Estimated by a model fitted to DFT

* Cu3Al(100) deposited on NbGe2(0001): ML-predicted r2SCAN+rVV10 interface separation energy 3.01 J m⁻²
* Na(111) deposited on CeO2(111): ML-predicted r2SCAN+rVV10 (remark: this method failed a lab check: work of separation) interface separation energy 1.17 J m⁻²
* AgGaTe2(101) deposited on SiC2N4(110): ML-predicted r2SCAN+rVV10 interface separation energy 0.42 J m⁻²
* Al(111) on TiO2(001) (brookite structure): ML-predicted r2SCAN+rVV10 (remark: this method failed a lab check: a work of adhesion's change between two substrates) work of interfacial separation per unit area 1.27 J m⁻²